Neural-network predictions for known or invented materials (not simulated directly)

ML-r²SCAN predicts that the Co–Sn antisite pair in AlCo<sub>2</sub>Sn (No. 225) (charge: 0) has an energy to exchange two nearby atoms of 2.06 eV.
an ML model of the study of adsorption in HSE06+D4 (starting from r²SCAN's structures) predicts that the Mn<sub>2</sub>O<sub>7</sub>Sc<sub>2</sub> (211) surface (No. 227) has an adsorption energy of H2O by HSE06+D4 of -1.58 eV.
ML-r²SCAN+rVV10 gives Ga–Si–O glass (34.8 at.% Ga, 4.3 at.% Si and 60.9 at.% O) (remark: a learned potential made the glass) a formation energy of -2.12 eV/atom.
ML-r²SCAN+rVV10 predicts that GaSiSe glass (atomic ratio Ga:Si:Se = 7:15:78) (remark: a learned potential made the glass) has a Young's modulus of 13.8 GPa.
ML-r²SCAN+rVV10 with HSE06 band edges predicts that titanium (0001) on an ilmenite-structured magnesium titanate (10−14) substrate has an electron barrier of 0.75 eV.
ML-r²SCAN predicts that the (100) surface of La2SiC (P21/m) has a work function of 2.23 eV.
ML-r²SCAN predicts that a film of Pd<sub>5</sub>B<sub>2</sub> on diamond (111) has an interface energy of 3.71 J/m².
ML-r²SCAN+rVV10 gives Ba<sub>2</sub>S<sub>12</sub>TiW<sub>2</sub> (No. 139) an estimated band gap of 1.28 eV.
ML-r²SCAN predicts that Ca2Cu2Sc (C2/c) has a plasma frequency of 2.65 eV.
an ML model of the study of a defect (r²SCAN, against HSE06's band edges) gives a substitutional Fe impurity at the Hf site (Fe<sub>Hf</sub>) in HfO<sub>2</sub> (No. 62) (remark: further charges may be stable) a defect's formation energy in mid-gap, under the growth that favours it of 1.34 eV.
ML-r²SCAN gives the Ag–Be antisite pair in AgBe2GaS4 (I-42m) (charge: 0) an energy to exchange two nearby atoms of 0.48 eV.
ML-r²SCAN+rVV10 on a learned potential's paths gives O migration by the vacancy mechanism in SrNbVO6 (Pna21) (charge: -2, path: the easiest) a migration barrier of 0.60 eV.